Crystal & Symmetry & Functional & Lowest bare plasma energy over all polarisations [eV] \\
\hline
trigonal AlGa2NiIr9 & P-3m1 & ML-r2SCAN & 3.07 \\
PrTeSe & P4/nmm & ML-r2SCAN & 0.54 \\
Li4SbSe5 & I4/m & ML-r2SCAN & 1.95 \\
hexagonal Zr4AlC2S & P-6m2 & ML-r2SCAN & 1.77 \\